Estimates, from a fitted model

Columns: ML-estimated C_11 [GPa]; ML-estimated thermal conductivity κ [W/m·K]; ML-estimated enthalpy of formation ΔH_f [eV/atom]; ML-estimated modulus of compression [GPa]; ML-estimated Debye temperature Θ_D [K]
Si0.65Bi0.35: 106, 11, 0.10, 55, 236
K2GeI6: 16.2, 0.47, -0.89, 12.5, 112
MoC: 618, 130, -0.19, 351, 756
SmGa3FeP3O15: 175, 3.1, -2.56, 110, 479
Mo0.9Ti0.1Te2 (P63/mmc): 126, 8, -0.35, 39.6, 207
Zr0.96Gd0.04: 134, 15, -0.08, 88, 269
Co2.13VAl0.87 (Fm-3m): 280, 19, -0.32, 201, 500
La6Hf2O13: 233, 2.3, -3.86, 135, 393
Si0.1Pb0.9: 48.8, 12, 0.05, 40.4, 98.5
Ba0.94B0.06ClF: 70, 1.6, -3.57, 45.2, 244